Neural-network predictions for materials that may not exist.

[ML-r²SCAN+rVV10] hexagonal TiNi2Pb15O19 (space group No. 189): mean atomic volume = 17.5 Å^3/atom
[ML-r²SCAN+rVV10] film of tetragonal ZrO2(001) on hexagonal K3As(0001): closest atomic contact across the interface = 2.69 Å